Crystal & Symmetry & Functional & Remark & Result \\
\hline
tetragonal Y$_{2}$MgPdH & P4/mmm & ML-r2SCAN meta-GGA & - & plasma energy ħω_p 4.02 eV \\
hexagonal Zn(0001) on top of SiO$_{2}$(101) (P4$_{1}$2$_{1}$2) & - & ML-r2SCAN+rVV10 & this method failed a lab check & interfacial work of separation 1.39 J/m² \\
amorphous 64.1SiO$_{2}$·27.2CaO·8.7Al$_{2}$O$_{3}$ & - & ML-r2SCAN+rVV10 & a learned potential made the glass & mass density 2.61 g cm⁻³ \\
triclinic K$_{6}$Ga$_{2}$IrF$_{16}$ & P-1 & ML-r2SCAN meta-GGA & - & ΔE$_{f}$ -2.80 eV atom⁻¹ \\